Surrogate-model predictions

{"compound": "monoclinic HfO2", "system": "complex of a S_O substitution and yttrium in place of one hafnium atom", "method": "ML-HSE06", "energy gain upon S_O(+2) + Y_Hf(-1) → S_O–Y_Hf(+1) [eV]": 0.74}
{"compound": "tetragonal SrTiO3", "system": "La replacing a Ti atom beside Ga at a Ti site", "method": "surrogate HSE06", "remark": "shallow levels aren't counted", "energy of the +1/0 transition above the valence band top [eV]": 0.44}